Learned estimates of DFT results

- Mo (110)/monolayer WS2: ML-r2SCAN+rVV10 with HSE06 band edges (remark: this method failed a lab check) Ec − EF at the interface 0.75 eV
- WO3 (−101) (monoclinic tungsten trioxide type) covered by Zr (0001): ML-r2SCAN+rVV10 with HSE06 band edges Ec − EF at the interface -0.01 eV
- TeS2 (space group C2): ML-HSE06 predicted VBM–CBM gap 1.86 eV
- MgTcS2 (space group P-3m1): ML-r2SCAN electronic contribution to the dielectric constant from r2SCAN 12.5
- Fm-3m Cu (111)/Pm-3m NiAl (110): ML-r2SCAN+rVV10 (remark: this method failed a lab check) ideal work of separation (W_sep) 3.34 J/m2
- NiPt3Si4 (space group P21/m), (2 0 1) surface: an ML model of the study of adsorption in HSE06 (starting from r2SCAN+rVV10's structures) CO adsorption energy (HSE06) -0.79 eV
- PuY2H6 (space group Imm2): ML-r2SCAN formation energy -0.70 eV per atom
- a-Zn53Se34Sb13: ML-r2SCAN+rVV10 (remark: a learned potential made the glass) energy of formation -0.43 eV per atom
- Ti8WSn2 (space group Immm): ML-r2SCAN formation energy -0.19 eV per atom
- Ba(SCN)Br·H2O (space group Pnma): ML-r2SCAN+rVV10 effective mass of electrons 1.73 m0
- Sc2In2N3 (space group P-4m2): ML-r2SCAN plasma energy ħω_p 3.88 eV
- K4Ru2H7P4O18 (space group P21/c): ML-r2SCAN K0 40.4 GPa
- Cmcm Gd3NbO7 (010)/I-42d AgAlTe2 (110): ML-r2SCAN+rVV10 with HSE06 band edges (remark: 4f levels left out) valence band offset Ev(film) − Ev(substrate) -2.00 eV
- a-HfO2 covered by Ru3Cu: ML-r2SCAN (remark: a learned potential made the glass; this method failed a lab check) eWF 4.28 eV
- NiIO4 (space group P2): ML-r2SCAN effective mass of electrons 1.61 m0
- amorphous Co81B9Nb10: ML-r2SCAN (remark: a learned potential made the glass) ρ 8.68 g/cm³